Surrogate-model predictions

According to estimated HSE06, a complex of an indium-on-aluminum substitution and a phosphorus-on-lanthanum substitution in rhombohedral lanthanum aluminum oxide (remark: shallow levels aren't counted) has a (3+/2+) thermodynamic transition level above the valence band edge of 0.18 eV. According to surrogate HSE06, a complex of a sodium-on-gallium substitution and a tellurium-on-arsenic substitution in zinc-blende gallium monoarsenide (remark: shallow levels aren't counted) has a (0/−) thermodynamic transition level below the conduction band edge of 1.26 eV. At the surrogate r2SCAN level, vacancy-mediated phosphorus diffusion on the oxygen sublattice in monoclinic hafnium dioxide (charge state +1) shows a migration barrier of 2.57 eV. According to surrogate HSE06, a complex of a strontium-on-silicon substitution and an interstitial oxygen atom in beta-trisilicon tetranitride [P63/m] has an E_b for neutral pair from neutral constituents (energy cost of separating the pair) of 1.76 eV. According to surrogate HSE06, a complex of a lithium-on-hafnium substitution and a tungsten-on-hafnium substitution in HfZrO4 (hafnium zirconate) [Pc] (alloy with ordered site occupancy) has an E_b for neutral pair from neutral constituents (energy cost of separating the pair) of 4.63 eV. According to estimated HSE06, a complex of a tungsten-on-aluminum substitution and an oxygen interstitial in alpha-aluminium oxide (remark: shallow levels aren't counted) has a (2−/3−) thermodynamic transition level above the valence band edge of 7.39 eV. According to ML-HSE06, K on Ga's site next to interstitial Li in beta-Ga2O3 [C2/m] has an E_b for n-type limit, E_F = E_c (energy cost of separating the pair) of 1.23 eV. At the ML-estimated HSE06 level, a complex of a germanium-on-scandium substitution and an interstitial nitrogen atom in cubic scandium(III) oxide (remark: shallow levels aren't counted) shows a (−/2−) thermodynamic transition level below the conduction band edge of 1.45 eV. According to surrogate HSE06, a complex of a lithium-on-gallium substitution and an interstitial vanadium atom in wurtzite gallium mononitride [P63mc] has an E_b for (Li_Ga–vanadium_i)^{2+} from Li_Ga^{-} + vanadium_i^{3+} (energy cost of separating the pair) of 3.5 eV. According to surrogate HSE06, sulfur hopping between interstitial positions in zircon-type ZrSiO4 (charge state 0) has a migration barrier of 0.55 eV. At the ML-predicted HSE06 level, interstitial C next to interstitial F in BN [F-43m] shows an E_b for (C_i–F_i)^{-} from C_i^{0} + F_i^{-} (energy cost of separating the pair) of 1.52 eV. According to estimated HSE06, Cl on C's site next to vanadium (V, which isn't a vacancy) on C's site in 4H-SiC [P63mc] has an E_b for (Cl_C–vanadium_C)^{3+} from Cl_C^{2+} + vanadium_C^{+} (energy cost of separating the pair) of 0.17 eV. At the ML-HSE06 level, a complex of a substitutional arsenic atom and a substitutional zinc atom in diamond (carbon) (remark: shallow levels aren't counted) shows a (0/−) thermodynamic transition level above the valence band edge of 2.58 eV. At the estimated r2SCAN level, vacancy-mediated selenium diffusion on the phosphorus sublattice in zinc-blende indium monophosphide (charge state +1) shows a migration barrier of 2.28 eV. According to ML-HSE06, a complex of an aluminum-on-silicon substitution and a lutetium-on-silicon substitution in zircon-type hafnium(IV) silicate has an E_b for n-type limit, E_F = E_c (energy cost of separating the pair) of -0.37 eV. According to surrogate HSE06, a complex of a chlorine-on-oxygen substitution and an interstitial hydrogen atom in cubic indium sesquioxide has an E_b for (Cl_O–H_i)^{2+} from Cl_O^{+} + H_i^{+} (energy cost of separating the pair) of -0.31 eV.